Calculated results with some random noise added

Crystal & System & Theory & Binding energy (positive if they attract) (N_O(-1) + Zr_Ga(+1) → N_O–Zr_Ga(0)) [eV] \\
\hline
monoclinic gallium oxide & defect pair of a N-for-O substitution and a Zr-for-Ga substitution & approximate HSE06 & 0.35 \\